Estimates, from a fitted model

For each compound: ML-estimated band gap [electronvolts]; ML-estimated Debye temperature Θ_D [K]; ML-estimated Young's modulus [GPa]; ML-estimated highest optical mode frequency [cm⁻¹]
FeMgP2O7 is 3.61 566 130 1198
Rb3AsP2S11 (space group Cc) is 2.59 187 19 614
Mo0.49W0.51S2 is 2.01 282 100 462
RbCuPWO7 is 2.77 331 90 1258
GaN0.9999C0.0001 (space group F-43m) is 3.26 628 290 595
CuFe0.99Mn0.01O2 is 1.30 426 130 682
YAl2CdAgTe6 is 1.45 176 42 331
Sb2SiTl2 is 0.32 142 35 373
In0.16Ga0.8As0.84P0.2 is 1.49 325 100 355
LaEuBiClO4 is 2.28 286 100 603
AsSb3Br2S5 is 1.94 180 29 357
Dy(GaS2)3 is 2.77 288 69 403
Fe2(SeS4)3 is 1.52 220 28 486
La10S9.8Se4.2O is 2.58 257 80 335
ordered Al0.25Ga0.75Sb is 0.97 277 79 324
CsLu6.8Dy0.2S11 is 2.06 238 75 359
V2Tl3CuSe12 is 0.82 159 30 355
K2ErCuO4 is 1.56 344 90 643
MnSe0.24S0.76 is 2.98 260 53 312
GaAs0.9N0.1 is 1.13 346 120 428
Ba0.8Sr0.2O is 4.11 299 100 269
Ga2Si0.95Ge0.05PbSe6 is 2.17 194 45 480
ordered TlSe0.5S1.5 (space group Pnma) is 1.70 153 29 391
Be0.85Zn0.15S (space group F-43m) is 4.18 591 140 621